Formula & Space group & Functional & Birefringence \\
\hline
orthorhombic Al1 H1 Na2 O3 & No. 62 & ML-DFT-r2SCAN & 0.02 \\